To the reader: each result here is what a machine-learned model estimates the named functional would give, not a calculation or measurement. Some random noise has been added.

System: a defect pair in Ge with As occupying one Ge site next to Zr on a host lattice site (remark: all defects neutral); functional: estimated HSE06; defect-pair binding energy: about 1.3 eV.
Turning to substitutional Sr on the Ge site with P occupying one Ge site as its nearest neighbour in SiGe, the estimated HSE06 binding energy (cost of moving the two defects far apart, all species neutral) amounts to 1.4 eV.
For Li at an interstitial site added to a dopant-vacancy complex of composition Sn3V in Ge (Fd-3m) (remark: all defects neutral), we find the estimated HSE06 interstitial trapping energy to be 0.9 eV.
The estimated r2SCAN result for the interface segregation energy (lowest-energy interface site minus semiconductor bulk site) of an interface between Nb3Rh and SiGe(110) containing one Te atom in place of a host Si atom (remark: an idealized interface) is -2.4 eV.
For the 1NN complex of Se occupying one Si site with one S atom in an interstitial position in SiGe, ordered as zinc blende (the real alloy is random) (remark: all defects neutral), the pair binding energy expected from estimated HSE06 is 1.4 eV.
With the estimated HSE06 functional, the pair binding energy (neutral charge states, negative if unbound) for the nearest-neighbour configuration of a single Fe interstitial and one Si atom in place of a host O atom in ZnO works out to about 2.6 eV.
For In on a host lattice site at the amorphous Hf0.5Zr0.5O1.45N0.36/Si(001) interface (remark: an idealized interface; a learned potential made the glass), the segregation energy (minimum dopant energy over interface sites minus its energy within the semiconductor) at the estimated r2SCAN level of theory is -0.4 eV.
The entry for substitutional Al on the Si site at the interface of WGe2 on Si(001) (remark: an idealized interface) records the estimated r2SCAN minimum segregation energy (interface minus semiconductor interior, at the most favourable site) as about -1.1 eV.
Within the estimated HSE06 approximation, the pair binding energy (neutral charge states, negative if unbound) for the nearest-neighbour configuration of a single F atom replacing Te and Li at an interstitial site in zinc-blende ZnTe takes the value 0.91 eV.
Modelling a single Li interstitial at the Si(111) face beneath a layer of TiC (remark: an idealized interface) with estimated r2SCAN, one finds that the solute segregation energy (energy with the dopant at its preferred interface site less that with it in the semiconductor) is about -0.6 eV.
For a system consisting of substitutional Hf on the Al site with the Si_Al substitutional defect as its nearest neighbour in Al2O3 (R-3c) (remark: all defects neutral), the estimated HSE06 defect-pair binding energy is about 0.32 eV.
Within estimated r2SCAN, the separation energy per unit area (after relaxation, impurity kept on the side that minimizes the energy) for a film of Cr(110) on Ta-ended TaN(0001) (tungsten carbide structure) with N at a dose of 2.7e14 cm^-2 at the interface (remark: not checked against measurements) comes to 5.68 J/m2.
The estimated HSE06 result for the neutral complex binding energy of one Ba atom in place of a host Ge atom with substitutional Br on the Si site as its nearest neighbour in SiGe is about 3.6 eV.
According to estimated HSE06, the binding energy (neutral pair relative to its separate neutral parts, positive if bound) for La2O3 (P-3m1) with P substituting for La sitting right next to one H atom in an interstitial position equals 1.1 eV.
Using estimated HSE06, we find that the binding energy for one Mg atom in place of a host Si atom in the first coordination shell of S on the Ge sublattice in SiGe, ordered as zinc blende (the real alloy is random) (remark: all defects neutral) is about 3.18 eV.
